# Neural-network predictions

When trigonal Nd₂O₂Se(0001)/TiO₂(100) [P4₂/mnm] is calculated with ML-r2SCAN+rVV10 (remark: this method failed a lab check), the work of separation per unit area is 0.95 J m⁻².